Cs2LiBi intermetallic (P-42m) | ML-r²SCAN shifted to the HSE06 gap + SOC | 589 nm birefringence 0.21
BaMg7Ga4Nb4O24 (P-4) | ML-PBE0, of the electrons alone, at long wavelengths | birefringence 0.03